Approximate values: calculated results with some random noise added.

What does approximate r²SCAN give for the energy barrier for migration along [0 1 0] of H_i migration in ordered crystalline IGZO (1+ charge state)? about 0.31 eV.
With exchange and correlation described by approximate r²SCAN, the E_mig for 3D diffusion for the Al–vacancy pair moving on the W sublattice in W (tungsten) is about 1.65 eV.
For C_i migration in ZnSe (zinc selenide) (neutral charge state, unpaired electrons: 2) (remark: If the spin changes on the way, to 0 unpaired electrons, the barrier in r2SCAN could be as low as 0.99 eV; If the spin changes on the way, to 0 unpaired electrons, the barrier in HSE06 could be as low as 0.88 eV; In r2SCAN, in the smaller cell, this record's own spin lies at only 0.86 eV at the highest saddle of the path with 0 unpaired electrons), the E_mig for 3D diffusion at the approximate r²SCAN level of theory is 1.05 eV.
We report the approximate r²SCAN E_mig for 3D diffusion for O migration by the interstitial mechanism in BAs (F-43m, zinc-blende, charge 0) as about 2.5 eV.
Our approximate r²SCAN estimate of the E_mig for 3D diffusion for the Cl–vacancy pair moving on the O sublattice in rutile germanium dioxide (1+ charge state) is about 4.74 eV.
For a system consisting of Fe migration by the interstitial mechanism in BN (P63/mmc, hexagonal, charge +1, unpaired electrons: 3), the approximate r²SCAN migration barrier in the (0 0 1) plane is 0.01 eV.
Checked the approximate r²SCAN energy barrier for migration along [0 0 1] for Mg migration by the interstitial mechanism in HfSiO4 (I41/amd, zircon-type, charge +2) and got 0.4 eV.
Density functional theory with approximate r²SCAN puts the E_mig for 3D diffusion for Mg migration by the interstitial mechanism in Ge (Fd-3m, diamond-cubic, charge +2) at 0.72 eV.
For Si_i migration in GaSb (gallium antimonide) (2+ charge state), approximate r²SCAN gives the E_mig for 3D diffusion as about 1.55 eV.
Within the approximate r²SCAN approximation, the energy barrier for migration along [0 0 1] for Mn_i migration in rutile tin dioxide (2+ charge state, unpaired electrons: 5) takes the value about 0.3 eV.
In this work, the E_mig for 3D diffusion for Si_i migration in cuprite cuprous oxide (neutral charge state) (remark: The search reached its limit of time before it had tried every likely hop, so a lower path is likelier than usual; The lowest form's or the saddle's largest moves, in the smaller cell and then in HSE06, add up to over 0.8 Å, so HSE06's value is less sure) at the approximate r²SCAN level is about 2.47 eV.
What does approximate r²SCAN give for the energy barrier for migration along [0 0 1] of S migration by the interstitial mechanism in HfSiO4 (I41/amd, zircon-type, charge +2)? 1.50 eV.
Evaluating the E_mig for 3D diffusion for Ga migration by the vacancy mechanism in Si (Fd-3m, diamond-cubic, on Si's site, paired with a vacancy of Si, charge 0, unpaired electrons: 1) with approximate r²SCAN gives 1.5 eV.
Density functional theory with approximate HSE puts the energy barrier for migration along [1 0 0] for As migration by the interstitial mechanism in GeO2 (P42/mnm, rutile, charge +5) at about 1.41 eV.
The approximate r²SCAN value of the migration barrier in the (0 0 1) plane for Si migration by the interstitial mechanism in SnO (P4/nmm, tetragonal, charge +2) (remark: r2SCAN's barrier changed by +0.76 eV from the smaller supercell to the larger, so it may not be converged in the cell's size; The r2SCAN search in 216 sites also met a path whose top is at only about 1.3 eV) is about 2.01 eV.
